Surrogate-model predictions for real and hypothetical materials:

Q: What does ML-r2SCAN meta-GGA give for K₃Ge(OH)Te₃·H₂O in P1̄?
A: The electronic permittivity is 4.48.

Q: What does ML-r2SCAN meta-GGA give for AlZnPO in R3m?
A: The electronic permittivity by r2SCAN is 5.90.

Task: estimate the ML-r2SCAN meta-GGA result for K2In2SnS6 in Cc.
Answer: electronic permittivity by r2SCAN 4.26

Task: estimate the ML-r2SCAN meta-GGA result for K₂In₂B₂P₄O₁₆(OH)₂ in P1̄.
Answer: electronic permittivity by r2SCAN 2.58